Predictions of a model fitted to DFT for possibly hypothetical materials:

C2/m Ni3Sn4(100)/R-3m Pr2Te2Se(0001) by ML-r2SCAN+rVV10 with HSE06 band edges (remark: this method failed a lab check; 4f levels left out) → n-type Schottky barrier 0.14 eV